Surrogate-model predictions

tetragonal Cr5B3 (001) on orthorhombic BiGaO3 (001); surrogate r²SCAN+rVV10 (remark: this method failed a lab check: work of separation); work per unit area to separate the interface into two free surfaces: 2.7 J m-2
orthorhombic Li3PO4 (101) on monoclinic Al2O3 (100); surrogate r²SCAN+rVV10; work per unit area to separate the interface into two free surfaces: 0.9 J m-2
orthorhombic Cu2SnTe3 (101) on rhombohedral BaSnF6 (11-20); surrogate r²SCAN+rVV10 (remark: this method failed a lab check: work of separation); work per unit area to separate the interface into two free surfaces: 0.3 J m-2
cubic LaPt2 (110) on tetragonal TaO2 (100); surrogate r²SCAN+rVV10; work per unit area to separate the interface into two free surfaces: 1.8 J m-2
trigonal Nd2O3 (01-11) on cubic HgF2 (111); surrogate r²SCAN+rVV10; work per unit area to separate the interface into two free surfaces: 2.1 J m-2
Zn (0001) bonded to rutile-type IrO2 (110); surrogate r²SCAN+rVV10 (remark: this method has passed no lab check, and failed one on pairs that react); reversible work per unit area to separate the interface into two free surfaces: 2.1 J m-2
tetragonal V3S (110) on hexagonal PrBr3 (11-20); surrogate r²SCAN+rVV10 (remark: this method failed a lab check: work of separation); work per unit area to separate the interface into two free surfaces: 0.8 J m-2
cubic La (100) on cubic LaNi2 (100); surrogate r²SCAN+rVV10; work per unit area to separate the interface into two free surfaces: 2.6 J m-2
Sn (100) bonded to SiC (10−10) (4H type); surrogate r²SCAN+rVV10 (remark: this method failed its lab check); reversible work per unit area to separate the interface into two free surfaces: 2.2 J m-2
hexagonal MoP (0001) on cubic InSb (111)A; surrogate r²SCAN+rVV10 (remark: this method failed a lab check: work of separation); work per unit area to separate the interface into two free surfaces: 3.1 J m-2
cubic Mo (111) on trigonal Ti2O (0001); surrogate r²SCAN+rVV10; work per unit area to separate the interface into two free surfaces: 4.9 J m-2
Fm-3m Ac(111) on P63/mmc Dy(0001); surrogate r²SCAN+rVV10; work per unit area to separate the interface into two free surfaces: 1.7 J m-2
tetragonal Zr3Te (110) on hexagonal ZrTe (10-10); surrogate r²SCAN+rVV10; work per unit area to separate the interface into two free surfaces: 2.2 J m-2
rhombohedral RbTmO2 (10-14) on hexagonal CdSe (11-20); surrogate r²SCAN+rVV10; work per unit area to separate the interface into two free surfaces: 0.6 J m-2
P63mc BeO(11-20) on F-43m ScNiBi(110); surrogate r²SCAN+rVV10; work per unit area to separate the interface into two free surfaces: 0.5 J m-2
cubic Pt (111) on monoclinic CuAl (10-1); surrogate r²SCAN+rVV10; work per unit area to separate the interface into two free surfaces: 4.4 J m-2
tetragonal TiAl3 (112) on triclinic HfZrO4 (101) [baddeleyite (-101)]; surrogate r²SCAN+rVV10 (remark: this method failed a lab check: work of separation); work per unit area to separate the interface into two free surfaces: 1.5 J m-2
P63/mmc AuSn(10-11) on Fm-3m LaS(100); surrogate r²SCAN+rVV10; work per unit area to separate the interface into two free surfaces: 1.5 J m-2
cubic Gd2Ti2O7 (100) on cubic Cs2PbCl6 (100); surrogate r²SCAN+rVV10; work per unit area to separate the interface into two free surfaces: 0.8 J m-2
P4/mmm NbRu(101) on Pnma ZrGe(001); surrogate r²SCAN+rVV10; work per unit area to separate the interface into two free surfaces: 3.4 J m-2
tetragonal La2BiO2 (103) on cubic PrCd (110); surrogate r²SCAN+rVV10; work per unit area to separate the interface into two free surfaces: 1.4 J m-2
Al (001) bonded to Ti-terminated Mn5Si3-type Ti5Si3 (0001); surrogate r²SCAN+rVV10 (remark: this method has passed no lab check, and failed one on pairs that react); reversible work per unit area to separate the interface into two free surfaces: 3 J m-2
tetragonal ScPO4 (100) on tetragonal TeO2 (110); surrogate r²SCAN+rVV10; work per unit area to separate the interface into two free surfaces: 0.6 J m-2
hexagonal La (0001) on cubic Fe3O4 (111); surrogate r²SCAN+rVV10; work per unit area to separate the interface into two free surfaces: 2.6 J m-2
I-42m Cu2ZnGeSe4(001) on Fm-3m AgCl(100); surrogate r²SCAN+rVV10; work per unit area to separate the interface into two free surfaces: 0.7 J m-2
cubic ZrRh3 (110) on cubic Cu3Au (100); surrogate r²SCAN+rVV10; work per unit area to separate the interface into two free surfaces: 3.6 J m-2
Cd (0001) bonded to TiO2 (100) (rutile type); surrogate r²SCAN+rVV10 (remark: this method failed a lab check: a work of adhesion's change between two substrates); reversible work per unit area to separate the interface into two free surfaces: 0.5 J m-2
rhombohedral MoS2 (0001) on rhombohedral Ba3V2O8 (0001); surrogate r²SCAN+rVV10; work per unit area to separate the interface into two free surfaces: 0.3 J m-2
tetragonal Mo5Ge3 (110) on hexagonal Pt2Ge (10-10); surrogate r²SCAN+rVV10; work per unit area to separate the interface into two free surfaces: 3.8 J m-2
Ni (111) bonded to SiO2 (0001) (quartz type); surrogate r²SCAN+rVV10 (remark: this method failed a lab check: a work of adhesion's change between two substrates); reversible work per unit area to separate the interface into two free surfaces: 0.4 J m-2
Ag (111) bonded to anti-CdI2-type Nb2C (01−11); surrogate r²SCAN+rVV10 (remark: this method has passed no lab check, and failed one on pairs that react); reversible work per unit area to separate the interface into two free surfaces: 2.4 J m-2
rhombohedral PdCoO2 (0001) on hexagonal GaS (0001); surrogate r²SCAN+rVV10 (remark: this method failed a lab check: work of separation); work per unit area to separate the interface into two free surfaces: 1.8 J m-2